# Output of a DFT surrogate for known or invented materials

Q: What does ML-HSE06 give for YVI5 [P2/c, No. 13]?
A: The predicted energy gap is 3.22 eV.

Q: What does ML-r²SCAN give for BaAg3 [R3m, No. 160]?
A: The shear modulus G is 16.2 GPa.